Estimates for ideal, clean interfaces

Task: estimate the estimated r2SCAN+rVV10 result for cubic YPt₃(100) with a cubic TiC(100) overlayer.
Answer: separation work 3.2 J/m2

Task: estimate the estimated r2SCAN+rVV10 result for I4/mmm WSi2(001) on I4/mcm Mo5Si3(100).
Answer: separation work 4.3 J/m2

Q: What does estimated r2SCAN+rVV10 give for L12 Ni₃Si(110) with a tetragonal Sn(100) overlayer?
A: The separation work is 3.3 J/m2.

Task: estimate the estimated r2SCAN+rVV10 result for tetragonal PdHg(101) with a hexagonal Ti(0001) overlayer.
Answer: separation work 3.7 J/m2

Q: What does estimated r2SCAN+rVV10 give for cubic Cu₃NbSe₄(110) with a cubic AgBr(110) overlayer?
A: The separation work is 0.8 J/m2.

Q: What does estimated r2SCAN+rVV10 give for TiSi₂(001) (Fddd) with a cubic LaRu₂(111) overlayer?
A: The separation work is 2.9 J/m2.

Task: estimate the estimated r2SCAN+rVV10 result for fcc Cu(100) with a cubic TmAu(110) overlayer.
Answer: separation work 2.9 J/m2

Task: estimate the estimated r2SCAN+rVV10 result for Pm-3m NbIr3(111) on I4122 CdAs2(110) (remark: this method failed a lab check: work of separation).
Answer: separation work 2.5 J/m2

Q: What does estimated r2SCAN+rVV10 give for P63/mmc Ti(10-11) on R-3m Pt2Te3(0001)?
A: The separation work is 2.2 J/m2.

Q: What does estimated r2SCAN+rVV10 give for WC-type ZrTe(10-11) with a hexagonal Be(10-11) overlayer?
A: The separation work is 2.3 J/m2.

Q: What does estimated r2SCAN+rVV10 give for Pm-3m TbHg(110) on P63/mmc Zr3Al3C5(0001)?
A: The separation work is 2.2 J/m2.

Q: What does estimated r2SCAN+rVV10 give for orthorhombic Si₂N₂O(110) with a cubic SrMnO₃(111) overlayer?
A: The separation work is 2.4 J/m2.

Q: What does estimated r2SCAN+rVV10 give for Ca(001) on RuO2(110) (rutile structure) (remark: this method has passed no lab check, and failed one on pairs that react)?
A: The ideal work of separation (W_sep) is 3.7 J/m2.

Task: estimate the estimated r2SCAN+rVV10 result for hexagonal CaAgAs(10-10) with an orthorhombic CaBr₂(100) overlayer.
Answer: separation work 1 J/m2

Q: What does estimated r2SCAN+rVV10 give for D03 Fe₃Si(110) with a D022 NbGa₃(001) overlayer?
A: The separation work is 3.5 J/m2.

Task: estimate the estimated r2SCAN+rVV10 result for rhombohedral NaYS₂(0001) with a trigonal Pd₃P₂S₈(0001) overlayer.
Answer: separation work 0.3 J/m2